According to ML-DFT (r2SCAN), the amorphous ZrO$_2$/crystalline Al$_3$Ba interface (remark: a learned potential made the glass; this method failed a lab check) has an EWF of 3.5 eV.
At the ML-r2SCAN+rVV10 level, cubic SrF$_2$(110) on a cubic CuBr(110) substrate (remark: this method failed a lab check) shows a work of separation of 0.4 J/m2.
According to ML-r2SCAN+rVV10 with HSE06 band edges, F-43m BP(111)B on Pnma Sb2S3(100) has a valence band offset of BP with respect to Sb$_2$S$_3$ of 0.5 eV.
According to ML-DFT (r2SCAN), the amorphous Al$_2$O$_3$/Sn$_3$Pb interface, with 4.5 interfacial O atoms per nm² (remark: a learned potential made the glass) has a W$_{sep}$ (unrelaxed) of 2.1 J/m2.
At the ML-r2SCAN+rVV10 level, (SnO$_2$)$_{0.607}$(Al$_2$O$_3$)$_{0.124}$(MgO)$_{0.157}$(SiO$_2$)$_{0.112}$ glass (remark: a learned potential made the glass) shows a modulus of elasticity in tension of 129 GPa.
At the ML-DFT (r2SCAN) level, Sr$_6$Sc$_8$TiCd$_2$O$_{22}$ (P-1, no. 2) (remark: without LO-TO splitting) shows a highest phonon wavenumber at q = 0 (without LO–TO splitting) of 696 cm⁻¹.
At the ML-DFT (r2SCAN) level, CdS(10-10) contacted by RhGa shows an interface energy per unit area of 1.0 J/m2.
According to ML-DFT (r2SCAN), a Sc$_2$TiNbMoIn(010) slab (Pm, no. 6) has a workfunction of 4.0 eV.
According to ML-r2SCAN+rVV10, the 1L ZrS$_3$/HfN(100) interface has a W$_{ad}$ (unrelaxed) of 3.6 J/m2.
At the ML-r2SCAN+rVV10 level, (In$_2$O$_3$)$_{0.68}$(Al$_2$O$_3$)$_{0.16}$(Nb$_2$O$_5$)$_{0.16}$ glass (remark: a learned potential made the glass) shows a density ρ of 6.0 g/cc.
According to ML-r2SCAN+rVV10, Al$_{0.6}$Si$_{0.26}$B$_{0.14}$O$_{0.849}$N$_{0.521}$ glass (remark: a learned potential made the glass) has a modulus of elasticity in tension of 162 GPa.
According to ML-HSE06, on the structure from r2SCAN+U+rVV10, Mg$_3$NiCl$_8$ (R-3m, no. 166) has a HSE06 electronic dielectric constant of 2.9.